These calculated values have been blurred a little, so none is exact

| Crystal | Symmetry | Case | Method | Remark | Result |
|---|---|---|---|---|---|
| HfO2 | Pca21 | N on O's site next to interstitial H | approximate HSE06 | - | (0/2-) level relative to the valence band maximum 4.6 eV |
| low quartz (silica) | - | v(O)-Sn(Si) | approximate HSE06 | the host may rearrange around Sn_Si–v_O(-2) | (-/2-) level relative to the valence band maximum 6.91 eV |
| tetragonal tin monoxide | - | v(O)-N(O) | approximate HSE06 | - | (+/-) level relative to the valence band maximum 0.51 eV |
| 4H-silicon carbide | No. 186 | C(i)-S(C) | approximate HSE06 | S_C–C_i(+3) is lower with its parts further apart; the host may rearrange around S_C–C_i(+3); S_C–C_i(+2) is lower with its parts further apart | (3+/2+) level relative to the valence band maximum 0.62 eV |
| cubic yttrium oxide | No. 206 | O(i) center | approximate HSE06 | - | (+/0) level relative to the valence band maximum 0.87 eV |
| carbon | No. 227 | Si(C)-As(C) | approximate HSE06 | - | (+/-) level relative to the valence band maximum 4.4 eV |
| silicon | - | Na(i)-Zn(Si) | approximate HSE06 | - | (0/-) level relative to the valence band maximum 0.47 eV |
| 2H-WSe2 | P63/mmc | vacancy of Se next to a vacancy of Se | approximate HSE06 | - | (0/-) level relative to the valence band maximum 0.5 eV |
| monoclinic ZrO2 | P21/c | C on O's site next to La on Zr's site | approximate HSE06 | - | (0/-) level relative to the valence band maximum 2.92 eV |
| HZO | No. 7 | Sr(Hf)-Mg(Hf), an ordered alloy | approximate HSE06 | the host may rearrange around Mg_Hf–Sr_Hf(-2) | (0/2-) level relative to the valence band maximum 1.21 eV |
| gallium nitride | - | H(i)-Mn(Ga) | approximate HSE06 | - | (+/0) level relative to the valence band maximum 1.6 eV |
| monoclinic gallium oxide | - | Mg(Ga)-Mg(Ga) | approximate HSE06 | - | (-/2-) level relative to the valence band maximum 0.91 eV |
| alpha-alumina | No. 167 | v(O)-N(O) | approximate HSE06 | - | (3+/2+) level relative to the valence band maximum 1.23 eV |
| aluminum nitride | - | N(i)-N(i) | approximate HSE06 | - | (-/2-) level relative to the valence band maximum 3.08 eV |